Machine-learning estimates for materials that may not exist (not calculations):

At the ML model of a dielectric-dependent hybrid with spin–orbit coupling level, the junction between SrTiO3 and LaAl0.5Sc0.5O3, coherently strained to (001)-oriented Ba0.5Pb0.5Sn0.5Ti0.5O3 (remark: this method failed a lab check) shows an Ev(SrTiO3) - Ev(LaAl0.5Sc0.5O3) of 0.39 eV. At the ML-HSE06 with spin–orbit coupling level, MgS0.5Se0.4375Te0.0625/GaAs0.625P0.375 on InP(001) (remark: this method failed a lab check) shows an Ec(GaAs0.625P0.375) - Ec(MgS0.5Se0.4375Te0.0625) of -0.62 eV.